Approximate values from a learned model for possibly hypothetical materials (not calculations)

ML-r²SCAN run on Sr2IrP (P21/m) finished: bare conduction-electron plasma energy E_p = 1.85 eV
ML-r²SCAN run on Cu2La2Si (C2/m) finished: bare conduction-electron plasma energy E_p = 2.15 eV
ML-r²SCAN run on Rh2Zn5 (R-3m) finished: bare conduction-electron plasma energy E_p = 5.40 eV
ML-r²SCAN run on AgGa2Au8 (C2/m) finished: bare conduction-electron plasma energy E_p = 6.09 eV
ML-r²SCAN run on Ga3Rh4Zr (P4/mmm) finished: bare conduction-electron plasma energy E_p = 4.02 eV
ML-r²SCAN run on Pd2ZnYB (P4/mmm) finished: bare conduction-electron plasma energy E_p = 3.99 eV
ML-r2SCAN+rVV10 run on In5YCa2 (I4/mmm) finished: bare conduction-electron plasma energy E_p = 5.30 eV
ML-r²SCAN run on Ga2Zn8Ni (C2/m) finished: bare conduction-electron plasma energy E_p = 6.42 eV
ML-r²SCAN run on Si4Ni8RuPt2 (Imma) finished: bare conduction-electron plasma energy E_p = 2.65 eV
ML-r²SCAN run on PtY8Si2 (C2/m) finished: bare conduction-electron plasma energy E_p = 1.86 eV
ML-r²SCAN run on AuRh3 (Pmmm) finished: bare conduction-electron plasma energy E_p = 6.37 eV
ML-r²SCAN run on Al2ZnSn (P4/mmm) finished: bare conduction-electron plasma energy E_p = 10.24 eV
ML-r²SCAN run on TaLuGe (Pnma) finished: bare conduction-electron plasma energy E_p = 2.85 eV
ML-r2SCAN+rVV10 run on CrPdTe4 (C2/m) finished: bare conduction-electron plasma energy E_p = 3.22 eV
ML-r²SCAN run on SnZn3Ga (P21/m) finished: bare conduction-electron plasma energy E_p = 6.93 eV
ML-r²SCAN run on Si2CuNi (P4mm) finished: bare conduction-electron plasma energy E_p = 5.89 eV
ML-r²SCAN run on Pt6Sr2SiB (R-3m) finished: bare conduction-electron plasma energy E_p = 3.40 eV
ML-r²SCAN run on Co3Ti12C2N4 (P-6m2) finished: bare conduction-electron plasma energy E_p = 2.10 eV
ML-r2SCAN+rVV10 run on GaAg7Te48Pd21Pt3 (R3) finished: bare conduction-electron plasma energy E_p = 2.62 eV
ML-r²SCAN run on Sn2Hf6Si (P-62m) finished: bare conduction-electron plasma energy E_p = 2.87 eV
ML-r²SCAN run on AlRuGa2 (P4mm) finished: bare conduction-electron plasma energy E_p = 4.30 eV
ML-r²SCAN run on Ni8In15La3Ca4 (P4/mmm) finished: bare conduction-electron plasma energy E_p = 3.20 eV
ML-r²SCAN run on Au3Hg5Tl5Ca3 (Cmcm) finished: bare conduction-electron plasma energy E_p = 4.03 eV
ML-r²SCAN run on Nb2RhRu5B2 (P4/mbm) finished: bare conduction-electron plasma energy E_p = 3.38 eV
ML-r²SCAN run on Ir3Zn9In2 (Cm) finished: bare conduction-electron plasma energy E_p = 4.25 eV
ML-r²SCAN run on Ru2LaSb10 (Cmcm) finished: bare conduction-electron plasma energy E_p = 1.63 eV
ML-r²SCAN run on Pt2Cu5Pd (I4/mmm) finished: bare conduction-electron plasma energy E_p = 6.02 eV
ML-r²SCAN run on Hf2Mg2Re3B12W3 (Pmm2) finished: bare conduction-electron plasma energy E_p = 3.25 eV
ML-r²SCAN run on InIrO4 (P2/c) finished: bare conduction-electron plasma energy E_p = 1.20 eV
ML-r²SCAN run on Ir2CaSc (P4/mmm) finished: bare conduction-electron plasma energy E_p = 6.78 eV
ML-r²SCAN run on Ga2Cu15Sc2 (R-3m) finished: bare conduction-electron plasma energy E_p = 4.75 eV
ML-r²SCAN run on Ga4Pd4Pt3 (I-43m) finished: bare conduction-electron plasma energy E_p = 4.01 eV